{"formula": "Pd-Ag-Sn compound Pd8Ag2Sn", "sg": "C2/m", "xc": "ML-r²SCAN", "plasma frequency [eV]": 4.08}
{"formula": "ScHf2As", "sg": "Cmcm", "xc": "ML-r²SCAN", "plasma frequency [eV]": 2.75}
{"formula": "Gd-Ni-Ga compound Gd3Ni6Ga2", "sg": "Im-3m", "xc": "ML-r²SCAN", "plasma frequency [eV]": 2.11}
{"formula": "barium nickel uranium sulfide Ba2Ni2US5", "sg": "C2/m", "xc": "ML-r²SCAN", "plasma frequency [eV]": 0.87}
{"formula": "Y6ZnGePt10Au", "sg": "P23", "xc": "ML-r²SCAN", "plasma frequency [eV]": 2.34}
{"formula": "yttrium scandium nitride YSc4N5", "sg": "P4/mmm", "xc": "ML-r²SCAN", "plasma frequency [eV]": 1.36}
{"formula": "Nb-W-Mo compound Nb3WMo4", "sg": "P4/mmm", "xc": "ML-r²SCAN", "plasma frequency [eV]": 7.53}
{"formula": "Cr6SiP3", "sg": "P-42m", "xc": "ML-r²SCAN", "plasma frequency [eV]": 1.77}
{"formula": "Zr-Pt-Al compound Zr3Pt4Al2", "sg": "C2/m", "xc": "ML-r²SCAN", "plasma frequency [eV]": 3.55}
{"formula": "Hf-Nb-Zn compound Hf3NbZn2", "sg": "P4/mmm", "xc": "ML-r²SCAN", "plasma frequency [eV]": 3.99}
{"formula": "La-Pd-Mg compound La2Pd6Mg", "sg": "P-3m1", "xc": "ML-r²SCAN", "plasma frequency [eV]": 3.70}
{"formula": "Mg-Pt-Sn compound Mg8PtSn2", "sg": "Immm", "xc": "ML-r²SCAN", "plasma frequency [eV]": 4.24}
{"formula": "Sc-Fe-Co compound Sc2Fe3Co", "sg": "I-4", "xc": "ML-r²SCAN", "plasma frequency [eV]": 3.09}
{"formula": "La3AuAl3Ge2", "sg": "P-62m", "xc": "ML-r²SCAN", "plasma frequency [eV]": 2.79}
{"formula": "NiAu2Al6", "sg": "Immm", "xc": "ML-r²SCAN", "plasma frequency [eV]": 7.34}
{"formula": "lanthanum yttrium scandium arsenide LaY2ScAs4", "sg": "P2/m", "xc": "ML-r2SCAN+rVV10", "plasma frequency [eV]": 1.53}
{"formula": "Zr-Ir-Zn compound Zr5Ir6Zn", "sg": "Immm", "xc": "ML-r²SCAN", "plasma frequency [eV]": 4.14}
{"formula": "Y-Mg-Ti compound YMg4Ti2", "sg": "Cmmm", "xc": "ML-r²SCAN", "plasma frequency [eV]": 3.07}
{"formula": "Cr4Sr2As3O2", "sg": "P-6m2", "xc": "ML-r²SCAN", "plasma frequency [eV]": 1.87}
{"formula": "CaLaCo2", "sg": "P-4m2", "xc": "ML-r2SCAN+rVV10", "plasma frequency [eV]": 1.94}
{"formula": "Ca-Rh-Y compound Ca4RhY3", "sg": "R-3m", "xc": "ML-r²SCAN", "plasma frequency [eV]": 2.12}
{"formula": "NbRuZnMg", "sg": "Pmmm", "xc": "ML-r²SCAN", "plasma frequency [eV]": 4.62}
{"formula": "Mn-Ga-Al compound MnGaAl14", "sg": "P2/m", "xc": "ML-r²SCAN", "plasma frequency [eV]": 5.60}
{"formula": "Sr2RhPtIn4", "sg": "Amm2", "xc": "ML-r²SCAN", "plasma frequency [eV]": 4.14}
{"formula": "Y-Sc-Sn-Rh compound YSc3SnRh", "sg": "P3", "xc": "ML-r²SCAN", "plasma frequency [eV]": 1.55}
{"formula": "ScMgIn", "sg": "P-62m", "xc": "ML-r²SCAN", "plasma frequency [eV]": 1.74}
{"formula": "Pt7LaPo2", "sg": "I4/mmm", "xc": "ML-r²SCAN", "plasma frequency [eV]": 3.64}
{"formula": "hafnium tin carbide Hf6Sn2C", "sg": "Fm-3m", "xc": "ML-r²SCAN", "plasma frequency [eV]": 2.50}
{"formula": "AuPd17Co4Ga5Sr7", "sg": "Pm", "xc": "ML-r²SCAN", "plasma frequency [eV]": 2.30}
{"formula": "Zr6NSe", "sg": "R32", "xc": "ML-r²SCAN", "plasma frequency [eV]": 1.81}
{"formula": "Ir3Cu5", "sg": "P63/mmc", "xc": "ML-r²SCAN", "plasma frequency [eV]": 4.61}
{"formula": "Y-Mg-In compound Y4Mg3In", "sg": "Im-3m", "xc": "ML-r²SCAN", "plasma frequency [eV]": 2.76}